These calculated values have been blurred a little, so none is exact

Q: What does approximate HSE06 give for a nearest-neighbor pair of Cu in place of one Ga atom and B at a Ga site in ZB GaAs?
A: The binding energy associated with B_Ga(0) + Cu_Ga(-1) → B_Ga–Cu_Ga(-1) is -0.05 eV.

Q: What does approximate HSE06 give for W on the Hf sublattice paired with a vacancy left by a missing Hf atom at nearest-neighbour distance in Hf0.5Zr0.5O2 in hafnia's polar orthorhombic form, with Hf and Zr in alternate (001) planes (remark: W_Hf–v_Hf can rearrange into a lower defect; v_Hf(0) can rearrange into a lower defect; the host may rearrange around v_Hf(0); v_Hf can rearrange into a lower defect; a level of W_Hf–v_Hf may be missing)?
A: The neutral complex dissociation energy is 3.49 eV.